Predictions of a model fitted to DFT for real and hypothetical materials.

With ML-r2SCAN+rVV10, we obtain for Gd2GeI2 [P-3m1] a conduction-band effective mass of 0.35 m₀.